Calculated results with some random noise added

α-Al2O3 (R-3c), Zn occupying one Al site adjacent to the Ga-on-Al substitution by approximate HSE06 → energy released by the reaction Ga_Al(0) + Zn_Al(0) → Ga_Al–Zn_Al(0) 0.49 eV
cubic BN, Be on B's site next to O on N's site by approximate HSE06 → binding energy (positive if they attract) (Fermi level at the conduction band's bottom) 0.97 eV
α-quartz SiO2, N on O's site next to S on O's site by approximate HSE06 → neutral complex dissociation energy 0.12 eV
CaF2 (Fm-3m), Ca vacancy adjacent to the F monovacancy by approximate HSE06 (remark: the host may rearrange around v_Ca(0)) → binding energy for all-neutral constituents 6.94 eV
baddeleyite-type HfO2, Al at a Hf site paired with a Nb_Hf substitution by approximate HSE06 → binding energy (positive if they attract) (Al_Hf(-1) + Nb_Hf(-1) → Al_Hf–Nb_Hf(-2)) 0.06 eV
cubic diamond (C), B_C-Ge_C pair by approximate HSE06 → binding energy with pair and constituents neutral 0.42 eV
4H-SiC (P63mc), Be on Si's site next to Sc on Si's site by approximate HSE06 (remark: Be_Si–Sc_Si can rearrange into a lower defect) → binding energy associated with Be_Si(-1) + Sc_Si(0) → Be_Si–Sc_Si(-1) 1.3 eV
hexagonal La2O3 (P-3m1), Al at a La site paired with a vacancy on the La site by approximate HSE06 (remark: the host may rearrange around Al_La–v_La(-1); Al_La–v_La can rearrange into a lower defect; the host may rearrange around v_La(-1)) → binding energy for Al_La(0) + v_La(-1) → Al_La–v_La(-1) -0.16 eV